Within ML-DFT-r2SCAN, the (210) surface of Pr2ZrO5 (Pnma) (from the bulk band edges) (remark: 4f levels left out) is found to have an ionization energy of 6.14 eV.
The (0 0 1) surface of barium strontium nickel phosphide (BaSr2Ni2P12) (P21) (from the bulk band edges) was studied in ML-DFT-HSE06, where its ionization energy equals 4.27 eV.
The (0 1 0) surface of zinc chromium molybdenum oxide (Zn4CrMoO10) (P-1) (from the bulk band edges) was studied in ML-DFT-HSE06, where its ionization energy equals 7.85 eV.
Within ML-DFT-HSE06, the (32-54) surface of barium lead uranium sulfide (Ba3PbUS6) (R-3c) (from the bulk band edges) is found to have an ionization energy of 4.58 eV.
Within ML-r2SCAN+U, the (012) surface of Mg9V10O24 (P-1) (from the bulk band edges) is found to have an ionization energy of 3.88 eV.
Within ML-DFT-HSE06, the (113) surface of InCrO4 (Cmcm) (from the bulk band edges) is found to have an ionization energy of 7.48 eV.
Within ML-DFT-r2SCAN, the (211) surface of BaHgO2 (I4/mcm) (from the bulk band edges) is found to have an ionization energy of 4.68 eV.
The (100) surface of Ca2Zr4O9F2 (C2/m) (from the bulk band edges) was studied in ML-DFT-r2SCAN, where its ionization energy equals 6.40 eV.